# Surrogate-model predictions for possibly hypothetical materials

ML-r2SCAN meta-GGA gives Ba3Zn16InCo4 (P3m1) a G of 25.8 GPa.

ML-HSE06+SOC predicts that In0.25Ga0.75Sb/InAs0.9375Sb0.0625 on InAs(110) (remark: this method failed a lab check) has a conduction band step from In0.25Ga0.75Sb to InAs0.9375Sb0.0625 of -0.86 eV.

ML-r2SCAN+rVV10 gives an Ag(110) contact to 1L WSi2N4 a work of separation without relaxation of 0.43 J m⁻².

ML-r2SCAN with HSE06's shift gives amorphous (WO3)0.81(B2O3)0.19 (remark: a learned potential made the glass; this method failed a lab check) an estimated E_Tauc of 4.08 eV.

ML-r2SCAN+rVV10 predicts that RbCs2Tl2Cl5 (Immm) has a hole effective mass of 0.97 mₑ.

ML-r2SCAN meta-GGA gives the (10-10) surface plane of Nb2Cu3IrPt2 (R32) an E_vac − EF of 4.68 eV.

an ML model of a dielectric-dependent hybrid+SOC gives the interface of SrGe0.75Zr0.25O3 with LaScO3, pseudomorphic on PbSnO3(001) (remark: this method failed a lab check) a valence band step from LaScO3 to SrZr0.25Ge0.75O3 of 0.11 eV.

ML-r2SCAN meta-GGA predicts that amorphous In8Ge27Te65 (remark: a learned potential made the glass) has an ε(0) of 27.8.